compound & symmetry & functional & effective mass of electrons in the (001) plane [m₀] \\
\hline
Rb2YbMgSb2 (rubidium ytterbium magnesium antimonide) & P-4m2 & ML-r2SCAN+rVV10 & 0.48 \\
TlMgScCl6 (thallium magnesium scandium chloride) & P-31c & ML-r2SCAN+rVV10 & 3.9 \\
Li2ScInBr6 (lithium scandium indium bromide) & R3 & ML-r2SCAN+rVV10 & 4.2 \\
lead(II) fluoride & P41212 & ML-r2SCAN & 1.11 \\